At the ML-HSE06 with spin–orbit coupling level, GaP/Cd0.75Mg0.25S on Hg0.125Cd0.875S(001) (remark: this method failed a lab check) shows a valence band lineup (GaP measured from Cd0.75Mg0.25S) of 1.37 eV.